Formula & Symmetry & Method & m$_{h}$* along c [mₑ] \\
\hline
F$_{2}$HgO$_{3}$W & Cmcm & ML-DFT (r2SCAN) & 1.90 \\
Cl$_{34}$Mn$_{6}$PuRb$_{13}$ & R-3 & ML-r²SCAN+rVV10 & 11.3 \\
InP$_{2}$ & Pna2$_{1}$ & ML-DFT (r2SCAN) & 0.71 \\
Ca4Mg2O7 & Cmce & ML-r²SCAN+U & 2.11 \\
AlH$_{6}$NaRb$_{2}$ & P-3m1 & ML-DFT (r2SCAN) & 1.38 \\
Ba$_{3}$O$_{9}$Pa$_{2}$Sn & P-3m1 & ML-DFT (r2SCAN) & 1.42 \\
LiO$_{2}$Y & Pna2$_{1}$ & ML-DFT (r2SCAN) & 2.74 \\
RbKIn2Br6 & R-3 & ML-r²SCAN+rVV10 & 10.1 \\
CeFILaO$_{2}$ & C2/c & ML-r²SCAN+U & 28.4 \\
Hg5H6N2O2 & Ibam & ML-r²SCAN+rVV10 & 0.78 \\
Cu2ZnI4 & I-42m & ML-r²SCAN+U+rVV10 & 1.41 \\
Ca$_{2}$F$_{8}$MnNa & Cmcm & ML-r²SCAN+U+rVV10 & 11.0 \\